Zn2Ti2Sc22Tm6O5 in I4/mmm by ML-r2SCAN meta-GGA → lowest plasma frequency 0.95 eV
TcCd2ZrCa2O6 in P-3m1 by ML-r2SCAN+U → lowest plasma frequency 0.23 eV